K2MgPuSe4 (space group #10) | ML-HSE06 | predicted band gap: 1.40 eV
Ta (space group #229), chromium dissolved at low concentration | ML-r2SCAN | heat of solution from its element: 0.47 eV
Ca2Zr5Ni8As4Pt5 (space group P63/mmc) | ML-PBEsol | shear modulus: 65 GPa
hafnium zirconium niobium oxide glass (Hf0.38Zr0.35Nb0.27O2.135) | ML-r2SCAN with HSE06's shift (remark: a learned potential made the glass; this method failed a lab check) | predicted Tauc gap: 4.40 eV
ZrSc6Ga14Co2 (space group #156) | ML-r2SCAN (remark: without LO-TO splitting) | highest zone-center phonon frequency: 299 cm-1
B(11-20) [R-3m] contacted by W2C(101) [Pbcn] | ML-r2SCAN+rVV10 with HSE06 band edges (remark: this method failed a lab check) | electron barrier: 1.76 eV
Na2GeS3 (space group #38) | ML-r2SCAN+rVV10 | bulk modulus: 27.0 GPa
Ca3SiH2 (space group Cmcm), (221) surface | ML-r2SCAN | ionization energy: 2.97 eV
chalcopyrite BeGeAs2, Al incorporated on the Be sublattice | ML-HSE06 (remark: further charges may be stable) | transition level above valence band (+1/0): 1.31 eV
Co-La glass (18 at.% La, balance Co) | ML-r2SCAN (remark: a learned potential made the glass) | density: 7.90 g/cm³
ordered Sc0.5Al0.5N (space group #26), migration of the N vacancy, ion charge: -3, path: the easiest | ML-HSE06 on a learned potential's paths | migration barrier: 1.53 eV
amorphous As46Ge29Ag25 | ML-r2SCAN+rVV10 (remark: a learned potential made the glass) | Young's modulus: 50.9 GPa
Zn3InGaO6 (space group #160), Mg incorporated on the Zn sublattice | ML-r2SCAN with HSE06 band edges (remark: further charges may be stable) | transition level above valence band (0/-1): 3.41 eV
ordered Cs1.5Rb0.5ZnCl4 (space group #164) | ML-r2SCAN+rVV10 | hole mass: 6.2 m_e
Cs2SnNi(ClO2)6 (space group #202) | ML-r2SCAN+U | predicted band gap: 2.93 eV
Ag2MnSnSe2S2 (space group #5) | ML-r2SCAN (remark: without LO-TO splitting) | highest zone-center phonon frequency: 321 cm-1